# Learned estimates of DFT results

Task: estimate the ML-r²SCAN result for Y5CrCo3Sb3 (R-3c).
Answer: estimated band gap 0.00 eV

Q: What does ML-r2SCAN with HSE06 band edges give for Si(111) with a Pd5B2 overlayer (remark: this method failed a lab check)?
A: The electron barrier is 0.62 eV.

Q: What does ML-r²SCAN give for hexagonal Mg8In3GeIr2Pt2 (P-6m2)?
A: The shear modulus is 38.2 GPa.

Task: estimate the ML-r2SCAN with hybrid band edges result for the amorphous ZrS2/4H-SiC interface (remark: a learned potential made the glass; this method failed a lab check).
Answer: electron barrier 0.08 eV

Q: What does ML-r²SCAN give for a neutral Ag vacancy defect in tetragonal AuAg4Zn7La12 (P4/mmm) (μ_Ag at the Ag-rich limit)?
A: The formation energy is 0.82 eV.

Q: What does ML-r²SCAN give for amorphous SiO2/HfO2 with an oxide layer of 75% Ce and 25% Sr (remark: a learned potential made the glass; this method failed a lab check; the HfO2 is largely crystalline)?
A: The threshold shift is -0.592 V.

Q: What does ML-HSE06 give for a Zn substitutional on Al in monoclinic Al2GaAs3 (Cc) (remark: further charges may be stable)?
A: The transition level above valence band (+1/0) is 0.01 eV.

Q: What does ML-r²SCAN give for trigonal Na9LuSi51Sn2 (P321)?
A: The formation energy is -0.03 eV/atom.

Task: estimate the ML-r2SCAN+rVV10 with HSE06 band edges result for an Ag(001) coating on LaOCl(001).
Answer: electron barrier 1.44 eV

Task: estimate the ML-r2SCAN+rVV10 with HSE06 band edges result for an orthorhombic CaTiO3(010)/thortveitite-type In2Si2O7(110) heterostructure.
Answer: valence offset (film less substrate) 0.93 eV

Q: What does ML-r2SCAN+rVV10 with HSE06 band edges give for rhombohedral Bi3Se4(0001)/cubic Gd2O3(110) (remark: this method failed a lab check; 4f levels left out)?
A: The electron barrier is 3.36 eV.

Q: What does ML-r2SCAN on a learned potential's paths give for Ti vacancy hopping in orthorhombic Ti2GdO5 (Pbam) (ion charge: 3, path: the easiest)?
A: The migration barrier is 2.01 eV.